ZnCa4Se5 (space group R3m) by ML-G0W0 with spin-orbit coupling -> estimated band gap 3.27 eV
film of crystalline Cu3Pd on amorphous HfO2, interfacial oxygen 4.5 nm⁻² by ML-DFT-r2SCAN (remark: a learned potential made the glass) -> unrelaxed work of separation 2.50 J/m²
MgTe (space group P63mc), N on Te's site by ML-DFT-HSE06 (remark: further charges may be stable) -> transition level above valence band (0/-1) 0.49 eV
Ag2O3(110) [Fdd2]/Si(111) [Fd-3m] heterostructure by ML-r2SCAN+rVV10 with HSE06 band edges -> valence offset (film less substrate) -1.10 eV
TlBaSrLaCu2O7 (space group Pm) by ML-DFT-r2SCAN -> estimated band gap 0.34 eV
La2O3 (space group P-3m1), point defect Sm_La by ML-DFT-HSE06 (remark: further charges may be stable; 4f levels left out) -> transition level above valence band (0/-1) 5.19 eV
Sc2Hf2Ba2Ge5O19 (space group P-1), neutral point defect V_O, O-rich conditions by ML-DFT-HSE06 -> defect formation energy 3.47 eV
TlCaBr5 (space group C2/c) by ML-r2SCAN+rVV10 -> energy of formation -1.29 eV/atom
ordered Mg0.5Zn0.5Te (space group P-4m2) by ML-DFT-r2SCAN -> electronic permittivity 6.22
glassy Ti0.74W0.26Ox by ML-r2SCAN with HSE06's shift (remark: a learned potential made the glass; this method failed a lab check) -> estimated Tauc gap 3.97 eV
germanium in cobalt at 600 K by ML-DFT-r2SCAN -> free energy of segregation to grain boundaries -0.32 eV
BP(110) [F-43m]/MgB4(001) [Pnma] heterostructure by ML-r2SCAN+rVV10 with HSE06 band edges -> valence offset (film less substrate) -0.94 eV
amorphous Si89Al11 oxynitride with 23% N by ML-DFT-r2SCAN (remark: a learned potential made the glass) -> static dielectric constant 5.12
SrS2C2N2 (space group C2/c), point defect Li_i by ML-DFT-HSE06 (remark: further charges may be stable) -> transition level above valence band (+1/0) 3.72 eV
ZnLaSi3 (space group I4mm), (112) face by ML-DFT-r2SCAN -> work function 3.91 eV
amorphous Ti45Hf30Nb25 oxide by ML-r2SCAN with HSE06's shift (remark: a learned potential made the glass; this method failed a lab check) -> estimated Tauc gap 4.15 eV
Cd6ZrPr2SiGeO16 (space group P3) by ML-DFT-r2SCAN -> mean electron mass 0.42 m_e
amorphous La39Hf33Al28 oxide by ML-r2SCAN+rVV10 (remark: a learned potential made the glass) -> Young's modulus 107 GPa
Co2Ca4TeC5 (space group C2/m) by ML-DFT-r2SCAN -> shear modulus 31.8 GPa
Pd2Ag2GaIn (space group P2/m) by ML-DFT-PBEsol -> estimated band gap 0.00 eV
W3ZrO8 (space group Pc) by ML-DFT-HSE06 -> static permittivity 18.6
Fm-3m CaS(100) on Fm-3m LaN(100) by ML-r2SCAN+rVV10 with HSE06 band edges -> valence offset (film less substrate) -1.44 eV
C10H10NaO8Cr2 (space group P-1) by ML-DFT-HSE06 -> estimated band gap 3.73 eV
PNi9Pt2 (space group P4/mmm) by ML-DFT-r2SCAN -> plasma frequency 4.12 eV
film of Ta2AlC on Si(111), with Sb segregated at the interface by ML-r2SCAN with HSE06 band edges (remark: this method failed a lab check) -> electron barrier 0.22 eV
Ru2Mg2Ge (space group P4/mbm), (110) face by ML-RPBE -> adsorption energy of H by RPBE -0.70 eV
Ca3S2O12Te (space group Cmcm), (021) face by ML-DFT-r2SCAN -> ionization energy 6.93 eV
Al2PdO4 (space group I-42d), neutral point defect V_O, O-rich conditions by ML-DFT-r2SCAN -> defect formation energy 4.46 eV
InScSr3Sb4 (space group Pnnm) by ML-GW (G0W0 from r2SCAN) -> estimated band gap 1.15 eV
CuZn(110) on SrO-ended SrTiO3(001) (cubic perovskite structure) by ML-r2SCAN+rVV10 with HSE06 band edges -> electron barrier 1.07 eV
In0.125Ga0.875As0.125Sb0.875/In0.5625Ga0.4375As0.5625Sb0.4375 on GaSb(001) by ML-HSE06 + spin-orbit coupling (remark: this method failed a lab check) -> electron barrier from the first layer into the second -0.36 eV
UO3 (space group P212121), at 300 K by ML-DFT-r2SCAN -> isotopically pure lattice thermal conductivity 3.8 W/(m K)